The following values are all machine-learning estimates of the named functional's results, rather than calculations or measurements. Some random noise has been added.

Estimated impurity-modified work of separation for an interface holding N at 0.83 monolayer coverage between RuAl(110) and fluorite-type CaF2(110) (remark: not checked against measurements) (ML-predicted r2SCAN): 0.24 J/m².
Within ML-predicted r2SCAN, the relaxed work of adhesion for the Pt(111)/B-type pentoxide-type Nb2O5(111) stack with B at a coverage of 1/2 ML between the layers (remark: not checked against measurements) comes to about 1.5 J/m².
Property: relaxed work of separation (impurity left on the energetically preferred surface); system: a layer of V(110) on a substrate of paratellurite-type TeO2(101) with F at a coverage of 1/4 ML sandwiched between them (remark: not checked against measurements); ML-predicted r2SCAN value: 3.97 J/m².
Note that the ML-predicted r2SCAN+rVV10 relaxed work of adhesion for a layer of Cu(001) on a substrate of TiN(001) (rock salt structure) with B impurities at 2.5e14 cm⁻² sandwiched between them (remark: this method has passed no lab check, and failed one on pairs that react) is 2.4 J/m².
According to ML-predicted r2SCAN+rVV10, the relaxed work of separation (impurity left on the energetically preferred surface) for MoB(110) (α-MoB structure) covered first with 1.3e15 S atoms per square centimetre and then with Sn(100) (remark: this method has passed no lab check, and failed one on pairs that react) equals about 1.35 J/m².
What does ML-predicted r2SCAN+rVV10 give for the interfacial work of separation (both surfaces relaxed, impurity retained by the one that binds it more strongly) of the Al(111)/YB6(111) (calcium hexaboride structure) junction incorporating 9.2e14 atoms/cm² of F (remark: this method has passed no lab check, and failed one on pairs that react)? 0.7 J/m2.
When In(101) on Mo-ended CuAl2-type Mo2B(001) with B at a dose of 8.7e14 cm^-2 trapped beneath the film (remark: not checked against measurements) is treated with ML-predicted r2SCAN, the separation energy per unit area (after relaxation, impurity kept on the side that minimizes the energy) is 1.12 J/m².
The ML-predicted r2SCAN+rVV10 functional places the relaxed work of separation (impurity left on the energetically preferred surface) for Cu(111) deposited over 0.61 ML of Cl on SrF2(110) (fluorite structure) (remark: this method failed a lab check: a work of adhesion's change between two substrates) at 0.3 J/m².
The ML-predicted r2SCAN functional places the work of separation for Au(001) on Ru-ended caesium chloride-type RuSi(111) with O impurities at 6.8e14 cm⁻² trapped beneath the film (remark: not checked against measurements) at 0.4 J/m².
If you need the work of adhesion (energy per area to part the interface into relaxed surfaces, leaving the impurity where the energy is lower) for tungsten carbide-type TaN(10-10) covered first with 2.4 C atoms per square nanometre and then with In(101) (remark: not checked against measurements), ML-predicted r2SCAN gives 0.9 J/m².
